Machine-learning estimates, not calculations

[estimated r2SCAN+rVV10] Pnma Sr2Si(100) on P41212 SiO2(001): work of separation = 3.1 J/m²
[estimated r2SCAN+rVV10] cubic ScSb (100)/cubic LaRh₂ (100) junction: work of separation = 2.1 J/m²
[estimated r2SCAN+rVV10] orthorhombic IrGe (001)/orthorhombic Cu₃Sn (100) junction: work of separation = 2.4 J/m²
[estimated r2SCAN+rVV10] monoclinic TaSb₂ (101̄)/cubic Yb (100) junction: work of separation = 2.1 J/m²
[estimated r2SCAN+rVV10] fcc Cu (110)/monoclinic As₂Se₃ (010) junction (remark: this method failed a lab check: work of separation): work of separation = 1.1 J/m²
[estimated r2SCAN+rVV10] R-3m CdCl2(0001) on F-43m GaAs(111)B: work of separation = 0.2 J/m²
[estimated r2SCAN+rVV10] cubic ScB₁₂ (100)/pyrochlore Gd₂Ti₂O₇ (100) junction (remark: this method failed a lab check: work of separation): work of separation = 1.8 J/m²
[estimated r2SCAN+rVV10] Pm-3m Ba3SnO(100) on Pm-3n Nb3Te(110): work of separation = 2.1 J/m²
[estimated r2SCAN+rVV10] Fd-3m LuRh2(110) on I-42m Cu2ZnGeS4(110) (remark: this method failed a lab check: work of separation): work of separation = 2.3 J/m²
[estimated r2SCAN+rVV10] rhombohedral Y₂C (0001)/cubic Mo₃Ga (111) junction: work of separation = 2.9 J/m²
[estimated r2SCAN+rVV10] R-3m PtCoO2(0001) on P21/c MoO2(100): work of separation = 3.7 J/m²
[estimated r2SCAN+rVV10] CsCl-type PrHg (110)/α-Ga (001) junction: work of separation = 1.9 J/m²
[estimated r2SCAN+rVV10] hexagonal Mg (0001)/hexagonal NbSi₂ (101̄0) junction: work of separation = 1.9 J/m²
[estimated r2SCAN+rVV10] tetragonal TiGa₃ (112)/C15 HfMo₂ (100) junction: work of separation = 4.4 J/m²
[estimated r2SCAN+rVV10] P-62m Pt2Ge(11-21) on Cmcm ScGe(001): work of separation = 3.2 J/m²
[estimated r2SCAN+rVV10] cubic ZrB₁₂ (110)/rock-salt LiI (110) junction (remark: this method failed a lab check: work of separation): work of separation = 0.8 J/m²
[estimated r2SCAN+rVV10] cubic TiIr₃ (100)/monoclinic NbSb₂ (101̄) junction: work of separation = 2.9 J/m²
[estimated r2SCAN+rVV10] Ag (001) deposited on Ta₂Si (112) (CuAl2 structure) (remark: this method has passed no lab check, and failed one on pairs that react): work of separation = 2.6 J/m²
[estimated r2SCAN+rVV10] hexagonal WC (112̄0)/orthorhombic Nb₂B₃ (010) junction: work of separation = 4.3 J/m²
[estimated r2SCAN+rVV10] hexagonal Ta₂GaC (0001)/rutile RuO₂ (101) junction: work of separation = 5.1 J/m²
[estimated r2SCAN+rVV10] tetragonal Ta₂Ni (110)/delafossite CuCrO₂ (11̄02) junction (remark: this method failed a lab check: work of separation): work of separation = 3 J/m²
[estimated r2SCAN+rVV10] bcc Na (100)/orthorhombic RuSb₂ (110) junction (remark: this method failed a lab check: work of separation): work of separation = 1.2 J/m²
[estimated r2SCAN+rVV10] Fd-3m NdPt2(111) on P4/mmm CuAu(101): work of separation = 2.8 J/m²
[estimated r2SCAN+rVV10] cubic LaMg₂ (111)/rhombohedral Ba₃Nb₂O₈ (0001) junction (remark: this method failed a lab check: work of separation): work of separation = 1 J/m²